ML estimates for known or invented materials (not calculations).

Cs2LaNpO6 (C2/m); ML-r²SCAN; E_f -2.84 eV per atom
Fm-3m Cs2TeCl6(100) on Pmc21 AlGaN2(100) [wurtzite (11-20)]; ML-r²SCAN+rVV10 with HSE06 band edges; Ev(Cs2TeCl6) - Ev(AlGaN2) -1.07 eV
AuGa2Al (Cmcm); ML-r²SCAN; bulk elastic modulus 91 GPa
Si10Se34S56 glass (at.%); ML-r²SCAN+rVV10 (remark: a learned potential made the glass); E_form -0.10 eV per atom
orthorhombic magnesium dititanate (001) grown on orthorhombic zinc germanium nitride (010), coincidence cell 2; ML-r²SCAN+rVV10 (remark: this method failed a lab check); work of separation 1.50 J m-2
bilayer ScSe3; ML-r²SCAN+rVV10 (remark: this method failed a lab check); work of separation 0.380 J m-2
Fm-3m TbAs(100) on Im-3m W(111), fit 4; ML-r²SCAN+rVV10 (remark: this method failed a lab check); work of separation 2.53 J m-2
iridium monosilicide/zirconia; ML-r²SCAN (remark: a learned potential made the glass; this method failed a lab check); effective metal work function 4.13 eV